Estimated by a model fitted to DFT

Crystal & Method & Remark & Result \\
\hline
orthorhombic CoGe2(110)/high-temperature BaSiO3(001) & ML-predicted r²SCAN+rVV10 & this method failed a lab check: work of separation & interface separation energy 0.88 J m⁻² \\
P6/mmm HfB2(10-11) on P-3m1 SrMg2As2(0001) & ML-predicted r²SCAN+rVV10 & this method failed a lab check: work of separation & interface separation energy 1.48 J m⁻² \\
sulvanite-type Cu3TaTe4(100)/cubic ScNiSb(100) & ML-predicted r²SCAN+rVV10 & - & interface separation energy 1.58 J m⁻² \\
Pm-3m ScAl3(100) on Pm-3m TmMg(100) & ML-predicted r²SCAN+rVV10 & - & interface separation energy 2.51 J m⁻² \\
P63/mcm Hf5Ge3(0001) on P63/mmc Tb(0001) & ML-predicted r²SCAN+rVV10 & - & interface separation energy 3.05 J m⁻² \\
hexagonal Li3As(0001)/antifluorite Na2Te(111) & ML-predicted r²SCAN+rVV10 & - & interface separation energy 0.44 J m⁻² \\
hexagonal WS2(0001)/trigonal CaO2H2(0001) & ML-predicted r²SCAN+rVV10 & - & interface separation energy 0.28 J m⁻² \\
tetragonal Nb4N5(001)/tetragonal Ta2Se(001) & ML-predicted r²SCAN+rVV10 & - & interface separation energy 0.93 J m⁻² \\
I4/mmm Ca4As2O(101) on F-43m GaN(110) & ML-predicted r²SCAN+rVV10 & - & interface separation energy 1.39 J m⁻² \\
hexagonal Nb2AlC(0001)/hexagonal NbAu2(11-20) & ML-predicted r²SCAN+rVV10 & - & interface separation energy 4.64 J m⁻² \\
cubic CoAl(100)/hexagonal YCuO2(10-10) & ML-predicted r²SCAN+rVV10 & this method failed a lab check: work of separation & interface separation energy 2.31 J m⁻² \\
orthorhombic YSi(111)/orthorhombic Cr3C2(100) & ML-predicted r²SCAN+rVV10 & - & interface separation energy 3.22 J m⁻² \\
cubic LaPt2(111)/trigonal Li2CeP2(0001) & ML-predicted r²SCAN+rVV10 & this method failed a lab check: work of separation & interface separation energy 1.83 J m⁻² \\
R-3m Ti5Al2C3(0001) on P63/mmc K3P(10-10) & ML-predicted r²SCAN+rVV10 & this method failed a lab check: work of separation & interface separation energy 0.59 J m⁻² \\
orthorhombic La3TaO7(001)/TiO2(112) [I41/amd] & ML-predicted r²SCAN+rVV10 & - & interface separation energy 0.95 J m⁻² \\
W(110)/C54-type TiSi2(111) & ML-predicted r²SCAN+rVV10 & this method has passed no lab check, and failed one on pairs that react & work of interfacial separation per unit area 4.09 J m⁻² \\
Na(110)/MgCO3(10−14) & ML-predicted r²SCAN+rVV10 & this method failed a lab check: a work of adhesion's change between two substrates & work of interfacial separation per unit area 0.52 J m⁻² \\
tetragonal Ti5Si4(101)/hexagonal AlB2(10-12) & ML-predicted r²SCAN+rVV10 & - & interface separation energy 3.42 J m⁻² \\
NaCl-type InTe(110)/cubic LaMg2(111) & ML-predicted r²SCAN+rVV10 & - & interface separation energy 1.88 J m⁻² \\
tetragonal Ba4As2O(001)/tetragonal AgTcO4(001) & ML-predicted r²SCAN+rVV10 & - & interface separation energy 0.84 J m⁻² \\
Pnma CuSbS2(001) on Pnma MoO3(100) & ML-predicted r²SCAN+rVV10 & - & interface separation energy 0.4 J m⁻² \\
P4mm PbTiO3(210) on Fm-3m LiBr(100) & ML-predicted r²SCAN+rVV10 & - & interface separation energy 0.92 J m⁻² \\
face-centered cubic Au(100)/tetragonal WB(001) & ML-predicted r²SCAN+rVV10 & - & interface separation energy 2.74 J m⁻² \\
tetragonal Ta3B2(100)/orthorhombic ZnCl2(110) & ML-predicted r²SCAN+rVV10 & this method failed a lab check: work of separation & interface separation energy 1.72 J m⁻² \\